# Output of a DFT surrogate for real and hypothetical materials (not first-principles results)

When ThNi₂(101̄0) grown on AgAlS₂(101) is calculated with ML-r2SCAN+rVV10 (remark: this method failed a lab check), the work of separation is 2.43 J/m².